Estimated by a model fitted to DFT

Formula & System & Functional & Remark & Result \\
\hline
4H-SiC & antimony in place of one carbon atom beside a chlorine atom occupying a carbon site & surrogate HSE06 & shallow levels aren't counted & +4/+3 ionization level above the VBM 1.32 eV \\
monoclinic HfO2 & 1NN complex of one Br atom in place of a host O atom with an extra N atom between lattice sites & ML-HSE06 & shallow levels aren't counted & +3/+2 ionization level above the VBM 1.71 eV \\
wurtzite GaN & nearest-neighbor pair of substitutional S on the N sublattice and Nb at a Ga site & ML-HSE06 & shallow levels aren't counted & +3/+2 ionization level above the VBM 1.35 eV \\
α-Al2O3 & N substituting for O paired with one In atom in place of a host Al atom at nearest-neighbour distance & ML-estimated HSE06 & shallow levels aren't counted & transition level above valence band (+3/+1) 1.02 eV \\
Hf0.5Zr0.5O2 in hafnia's polar orthorhombic form, with Hf and Zr in alternate (001) planes & Mg at a site normally held by Zr next to Si at a site normally held by Zr & estimated HSE06 & shallow levels aren't counted & E(0/-2) − E_VBM 1.55 eV \\